Estimates for ideal, clean interfaces

Task: estimate the ML-estimated r2SCAN+rVV10 result for NiS(10$\bar{1}$1) [R3m] grown on WSi$_2$(001) [I4/mmm].
Answer: work per unit area to separate the interface into two free surfaces 2.2 J/m2

Q: What does ML-estimated r2SCAN+rVV10 give for AlN(10$\bar{1}$0) [P6$_3$mc] grown on Pr$_2$O$_3$(0001) [P$\bar{3}$m1]?
A: The work per unit area to separate the interface into two free surfaces is 2 J/m2.

Task: estimate the ML-estimated r2SCAN+rVV10 result for P-6m2 ZrTe(10-10) on Pbam Ru5Si3(100).
Answer: work per unit area to separate the interface into two free surfaces 2 J/m2

Q: What does ML-estimated r2SCAN+rVV10 give for Fm-3m Pb(100) on Cmcm YGe3(001)?
A: The work per unit area to separate the interface into two free surfaces is 1.1 J/m2.